{"formula": "BiMnFeGe (bismuth manganese iron germanide)", "sg": "F4̄3m, #216", "xc": "ML-r2SCAN meta-GGA", "spin polarisation at Fermi level [%]": -14}
{"formula": "Y₆TeSe₅", "sg": "C2/m, #12", "xc": "ML-r2SCAN meta-GGA", "mean interband ε2 from 800 to 2500 nm": 25.2}
{"formula": "Y₃GaS₆ (yttrium gallium sulfide)", "sg": "Cmc2₁, #36", "xc": "ML-r2SCAN meta-GGA", "vibrational free energy (298 K) [meV/atom]": -6}
{"formula": "Pd-Y-Mg compound PdYMg₆", "sg": "R3̄m, #166", "xc": "ML-r2SCAN meta-GGA", "elastic constant (C33) [GPa]": 118}
{"formula": "La-Sr-Ca-Pt compound LaSr₂CaPt", "sg": "P4/mmm, #123", "xc": "ML-r2SCAN meta-GGA", "remark": "probably metallic, and in good metals electrons carry most of the heat", "minimum lattice thermal conductivity [W/(m K)]": 0.315}
{"formula": "amorphous Al₁₆Sb₃₇Te₄₀Se₇", "xc": "ML-r2SCAN+rVV10", "remark": "a learned potential made the glass", "mean bond length [Å]": 2.741}
{"formula": "Y-Ti-Au compound Y₃Ti₂Au₃", "sg": "P6₃/mcm, #193", "xc": "ML-r2SCAN meta-GGA", "states at the Fermi level [per eV per atom]": 0.75}
{"formula": "La₃YSc₄O₁₂ (lanthanum yttrium scandium oxide)", "sg": "Pm, #6", "xc": "ML-r2SCAN meta-GGA", "predicted gap slope with log volume [eV]": -1.58}
{"formula": "Ca-Pd-Ag compound Ca₆Pd₅Ag", "sg": "Cmmm, #65", "xc": "ML-r2SCAN meta-GGA", "resistivity times mean free path along worst axis [×10⁻¹⁶ Ω m²]": 22.7}
{"formula": "YHf2Ga9", "sg": "P4/mmm", "xc": "ML-r2SCAN meta-GGA", "reflectance (633 nm) [%]": 61.2}
{"formula": "Tm₃Ni₇B₂ (thulium nickel boride)", "sg": "P3̄, #147", "xc": "ML-r2SCAN meta-GGA", "hydrostatic bulk modulus [GPa]": 152}
{"formula": "Ba₅Sr₂Be₂Zn₃Si₇", "sg": "C2/m, #12", "xc": "ML-r2SCAN meta-GGA", "reflectance (450 nm) [%]": 40.8}
{"formula": "Cd3Se2ClBr", "sg": "C2/m", "xc": "ML-r2SCAN+rVV10 shifted to the HSE06 gap", "refractive index at 589 nm": 2.45}
{"formula": "ScAgF₄ (scandium silver fluoride)", "sg": "C2/c, #15", "xc": "ML-r2SCAN meta-GGA", "vibrational free energy (50 K) [meV/atom]": 44.6}
{"formula": "La-Pd-Zn-Mg compound La₂Pd₄Zn₃Mg", "sg": "P4̄m2, #115", "xc": "ML-r2SCAN meta-GGA", "sunlight absorbed by an opaque piece [%]": 34.5}
{"formula": "Cs₂GeSe₃", "sg": "Fdd2, #43", "xc": "ML-r2SCAN + SOC", "valence spin splitting [meV]": 0.67}